Source of all values: a machine-learned model estimating the named method's output, not calculations or measurements. Some random noise has been added.

[surrogate HSE06] The pairing energy (neutral defects, positive = bound) for Y on Si's site next to interstitial N in zinc-blende SiGe (F-43m, an ordered alloy) is 2.04 eV.
For a system consisting of the W(110)/C-terminated W2C(110) interface after the addition of 2/3 ML of B (remark: this method has passed no lab check, and failed one on pairs that react), the surrogate r²SCAN+rVV10 relaxed interfacial work of separation is about 4.0 J m⁻².
If surrogate r2SCAN is used for substitutional Se on the Si site at the junction of PtZn (relaxed from COD 1522602) and SiGe(110) (remark: an idealized interface), the resulting solute segregation energy (energy with the dopant at its preferred interface site less that with it in the semiconductor) is -1.4 eV.
Using surrogate HSE06, we find that the E<sub>b</sub> (energy released on pairing) for neutral defects for a pair made of an oxygen-site vacancy and chlorine in an interstitial position in rutile GeO<sub>2</sub> (P4<sub>2</sub>/mnm) is 7.9 eV.
With exchange and correlation described by surrogate HSE06, the binding energy (positive if they attract) (between neutral defects) for the (Zn_i + Zr_Ge) complex in diamond-cubic Ge (No. 227) is 2.6 eV.
System: C-site N neighboring Si-site Au in 3C-SiC; functional: surrogate HSE06; binding energy (positive if they attract) (between neutral defects): about 2.5 eV.
For reference, the surrogate r2SCAN bulk-to-interface transfer energy (dopant energy at the best interface site minus that in the semiconductor) for Be on a host lattice site at the boundary between Si(110) and a film of Mg (remark: an idealized interface) is about -1.44 eV.
